Estimates, from a fitted model

# ML-estimated bulk modulus [GPa]; ML-estimated energy of formation [eV per atom]; ML-estimated highest phonon frequency [wavenumbers]; ML-estimated total thermal conductivity [W/(m K)]
In5 Pd2 Zr4: 114 -0.61 230 10
Ce1 O8 P2 Rb2: 47.3 -2.91 1100 2.5
Li₁.₁₃Fe₀.₈₇OHSe: 41.6 -1.20 1700 2.2
O8 Sn1 Zr3: 192 -3.34 750 5.1
Bi1 F1 Te1: 35.5 -1.13 230 1.1
Co1 Ir2 O5: 225 -0.97 750 18
Fe5AsGa2: 122 -0.17 320 6.6
La₂AlCo₀.₁Ni₈.₉: 132 -0.32 320 18